(Al₂O₃)₀.₃₄₂(TeO₂)₀.₃₃₆(HfO₂)₀.₃₂₂ glass; ML-r2SCAN (remark: a learned potential made the glass); dielectric constant κ (static): 13.0
RhSi on AlGaN2(0001); ML-r2SCAN with HSE06 band edges (remark: this method failed a lab check); electron Schottky barrier: 1.55 eV
Fr₂SnBi₂ in Ibam; ML-r2SCAN+rVV10; isotopically pure average lattice thermal conductivity at 300 K (r2SCAN, BTE): 0.42 W/mK
film of Nb₃Te on Ga₂AsSb(001); ML-r2SCAN with HSE06 band edges (remark: this method failed a lab check); electron Schottky barrier: 0.15 eV